Estimated by a model fitted to DFT

Ga replacing a Si atom paired with a Cl atom at an interstitial site in c-Si was studied in surrogate HSE06, where its binding energy evaluated at the conduction band's bottom equals 0.69 eV. Within surrogate HSE06, the Cu interstitial and interstitial C side by side in monoclinic HfO2 [P21/c] (remark: shallow levels aren't counted) is found to have a thermodynamic charge transition level (-1/-2) from the valence band of 5.08 eV.